Surrogate-model predictions

* GaN, As(i) diffusion, charge state +1: surrogate HSE migration barrier 1.08 eV
* 4H-SiC [No. 186], Ti–vacancy pair moving on the C sublattice, charge state 0: estimated HSE migration barrier 5.31 eV
* diamond-cubic C [No. 227], Ag(i) diffusion, charge state -1: surrogate r²SCAN migration barrier 5.3 eV
* Ga2O3 [C2/m], W migration by the interstitial mechanism, β-phase, charge +2: ML-predicted r²SCAN migration barrier 1.2 eV
* ZnS [F-43m], Br migration by the interstitial mechanism, zinc-blende, charge -1: ML-estimated r²SCAN migration barrier 0.65 eV
* AlN, Y(i) diffusion, charge state +3: surrogate r²SCAN migration barrier 1.72 eV
* TiO2 [P42/mnm], Br migration by the interstitial mechanism, rutile, charge +3: ML-predicted r²SCAN migration barrier 1.26 eV
* ZnSe [F-43m], Ge migration by the vacancy mechanism, zinc-blende, on Zn's site, paired with a vacancy of Zn, charge -2: estimated r²SCAN migration barrier 1.59 eV
* ordered zinc-blende Si0.5Ge0.5 [No. 216], interstitial vanadium diffusion, charge state +1: ML-estimated HSE migration barrier 1.06 eV
* β-Si3N4 [No. 176], Cr(i) diffusion, charge state +3: surrogate r²SCAN migration barrier 0.6 eV
* Ni, P–vacancy pair moving on the Ni sublattice: ML-estimated r²SCAN migration barrier 1.13 eV
* BeO [P63mc], S migration by the vacancy mechanism, wurtzite, on O's site, paired with a vacancy of O, charge 0: ML-predicted r²SCAN migration barrier 5.09 eV
* GaSb, Ru(i) diffusion, charge state +1: surrogate HSE migration barrier 0.71 eV
* Ge [Fd-3m], Cu migration by the vacancy mechanism, diamond-cubic, on Ge's site, paired with a vacancy of Ge, charge +1: estimated r²SCAN migration barrier 0.9 eV
* LiTaO3 [R3c], Zr migration by the interstitial mechanism, rhombohedral, charge +2: ML-r²SCAN migration barrier 2 eV
* ZnO, Co(i) diffusion, charge state 0: ML-predicted HSE migration barrier 0.45 eV
* Si [Fd-3m], Ru migration by the interstitial mechanism, diamond-cubic, charge +2: ML-r²SCAN migration barrier 1.27 eV
* AlAs, Ta(i) diffusion, charge state -1: estimated r²SCAN migration barrier 1.72 eV
* α-quartz GeO2 [No. 152], Mo(i) diffusion, charge state +1: ML-HSE migration barrier 0.86 eV
* Mo, Y–vacancy pair moving on the Mo sublattice: estimated r²SCAN migration barrier 1.66 eV
* rock-salt TaC [No. 225], H–vacancy pair moving on the Ta sublattice: ML-r²SCAN migration barrier 3.77 eV
* bixbyite Sc2O3 [No. 206], Cu(i) diffusion, charge state 0: ML-predicted HSE migration barrier 0.78 eV
* monoclinic HfO2 [No. 14], Lu(i) diffusion, charge state +3: ML-r²SCAN migration barrier 2.24 eV
* CaF2 [Fm-3m], Sr migration by the vacancy mechanism, fluorite-type, on Ca's site, paired with a vacancy of Ca, charge -2: ML-r²SCAN migration barrier 2.14 eV
* fluorite-type NiSi2 [No. 225], F–vacancy pair moving on the Ni sublattice: ML-r²SCAN migration barrier 2.91 eV
* CdTe, Ta(i) diffusion, charge state +2: ML-estimated r²SCAN migration barrier 1.29 eV
* rhombohedral LaAlO3 [No. 167], Sn(i) diffusion, charge state +4: estimated r²SCAN migration barrier 2.16 eV
* SnO2 [P42/mnm], Ge migration by the vacancy mechanism, rutile, on Sn's site, paired with a vacancy of Sn, charge -4: ML-r²SCAN migration barrier 2.31 eV
* ZnTe, Y–vacancy pair moving on the Zn sublattice, charge state -1: estimated r²SCAN migration barrier 1.48 eV
* tetragonal SnO [No. 129], W(i) diffusion, charge state +1: ML-r²SCAN migration barrier 1 eV
* bixbyite Y2O3 [No. 206], Co(i) diffusion, charge state +2: ML-estimated r²SCAN migration barrier 1.02 eV
* Pt, F(i) diffusion: estimated r²SCAN migration barrier 1 eV